Estimates for ideal, clean interfaces

crystal & method & remark & result \\
\hline
GaSe(0001) (P63/mmc) on a SrCu2O2(100) (I41/amd) substrate & ML-predicted r2SCAN+rVV10 & - & interface separation energy 0.51 J m-2 \\
Ba2In2O5(100) (Ima2) on a GaSb(100) (F-43m) substrate & ML-predicted r2SCAN+rVV10 & - & interface separation energy 3.17 J m-2 \\
PdSi(011) (Pnma) on an YTaO4(001) (P2/c) substrate & ML-predicted r2SCAN+rVV10 & this method failed a lab check: work of separation & interface separation energy 1.22 J m-2 \\
SrNiF6(11-20) (R-3m) on a BeO(11-20) (P63mc) substrate & ML-predicted r2SCAN+rVV10 & - & interface separation energy 0.78 J m-2 \\
YSb(100) (Fm-3m) on a V5Si3(110) (I4/mcm) substrate & ML-predicted r2SCAN+rVV10 & - & interface separation energy 2.3 J m-2 \\
Cu3Au(111) (Pm-3m) on an Ac(111) (Fm-3m) substrate & ML-predicted r2SCAN+rVV10 & - & interface separation energy 2.57 J m-2 \\
Ti3Se4(10-10) (P63/m) on a NiS(02-21) (R3m) substrate & ML-predicted r2SCAN+rVV10 & - & interface separation energy 1.83 J m-2 \\
LuIr2(110) (Fd-3m) on an YPt2(110) (Fd-3m) substrate & ML-predicted r2SCAN+rVV10 & - & interface separation energy 4.69 J m-2 \\
YbSi2(10-11) (P6/mmm) on an Au(111) (Fm-3m) substrate & ML-predicted r2SCAN+rVV10 & - & interface separation energy 2.11 J m-2 \\
Ni3S2(10-11) (R32) on a Ta(100) (Im-3m) substrate & ML-predicted r2SCAN+rVV10 & - & interface separation energy 3.81 J m-2 \\
Al3Sc(111) on SnO2(110) (rutile structure) & ML-predicted r2SCAN+rVV10 & this method failed a lab check: a work of adhesion's change between two substrates & work of interfacial separation per unit area 2.24 J m-2 \\
OsO2(101)–Re(0001) interface & ML-predicted r2SCAN+rVV10 & this method has passed no lab check, and failed one on pairs that react & work of interfacial separation per unit area 3.64 J m-2 \\
YGe(001) (Cmcm) on a Bi2O2Se(112) (I4/mmm) substrate & ML-predicted r2SCAN+rVV10 & this method failed a lab check: work of separation & interface separation energy 1.95 J m-2 \\
P4/nmm CuMnAs(001) on I4/mmm TiGa3(101) & ML-predicted r2SCAN+rVV10 & - & interface separation energy 3.09 J m-2 \\
NiB(110) (Cmcm) on an In(101) (I4/mmm) substrate & ML-predicted r2SCAN+rVV10 & - & interface separation energy 2.42 J m-2 \\
Cmcm SrSn(010) on Pmc21 ScAlN2(010) [wurtzite (10-10)] & ML-predicted r2SCAN+rVV10 & this method failed a lab check: work of separation & interface separation energy 1.59 J m-2 \\